Estimates for ideal, clean interfaces

Pmmn CuTe(001) on Fm-3m MgSe(100) was studied in ML-estimated r²SCAN+rVV10 (remark: this method failed a lab check: work of separation), where its work of interfacial separation equals 0.28 J m⁻².
Within ML-estimated r²SCAN+rVV10, C2/m In2Ge2O7(111) on P42/mnm MgF2(100) is found to have a work of interfacial separation of 1.36 J m⁻².
Within ML-estimated r²SCAN+rVV10, cubic SrTl(110) on a cubic Fe(110) substrate is found to have a work of interfacial separation of 2.39 J m⁻².
Within ML-estimated r²SCAN+rVV10, cubic ZrC(100) on a C49 ZrSi2(010) substrate is found to have a work of interfacial separation of 2.56 J m⁻².
scheelite-type SrZnF4(001) on a tetragonal Cu2ZnGeS4(001) substrate was studied in ML-estimated r²SCAN+rVV10, where its work of interfacial separation equals 0.58 J m⁻².
Within ML-estimated r²SCAN+rVV10, orthorhombic SiSe2(010) on a zinc-blende ZnTe(100) substrate is found to have a work of interfacial separation of 0.35 J m⁻².
Within ML-estimated r²SCAN+rVV10, cubic V3Si(110) on a cubic antiperovskite Ca3PN(110) substrate (remark: this method failed a lab check: work of separation) is found to have a work of interfacial separation of 2.69 J m⁻².
Mg(0001) bonded to CaTiO3(100) was studied in ML-estimated r²SCAN+rVV10 (remark: this method failed a lab check: a work of adhesion's change between two substrates), where its work of separation (WoS) equals 0.92 J m⁻².
Within ML-estimated r²SCAN+rVV10, cubic Nb3Sn(100) on a tetragonal Zr3Si(100) substrate is found to have a work of interfacial separation of 4.12 J m⁻².
Within ML-estimated r²SCAN+rVV10, R-3m KPrS2(0001) on P-3m1 CaMg2Sb2(0001) is found to have a work of interfacial separation of 0.31 J m⁻².
Within ML-estimated r²SCAN+rVV10, rhombohedral LaAlO3(01-12) on a cubic OsSi(100) substrate is found to have a work of interfacial separation of 1.58 J m⁻².
Within ML-estimated r²SCAN+rVV10, orthorhombic CaTi2O4(001) on a kagome CoSn(0001) substrate is found to have a work of interfacial separation of 1.99 J m⁻².
Within ML-estimated r²SCAN+rVV10, Fd-3m C(100) on I41/a CaZnF4(001) is found to have a work of interfacial separation of 0.4 J m⁻².
monoclinic HfZrO4(001) [ferroelectric hafnia (100)] on a HfO2(010) (Pbca) substrate was studied in ML-estimated r²SCAN+rVV10, where its work of interfacial separation equals 3.78 J m⁻².
Within ML-estimated r²SCAN+rVV10, Nb(110) bonded to corundum-structured In2O3(01−12) (remark: this method failed a lab check: a work of adhesion's change between two substrates) is found to have a work of separation (WoS) of 3.37 J m⁻².
I4/mcm V5Si3(100) on Pm-3m Ti3AlN(100) was studied in ML-estimated r²SCAN+rVV10, where its work of interfacial separation equals 3.6 J m⁻².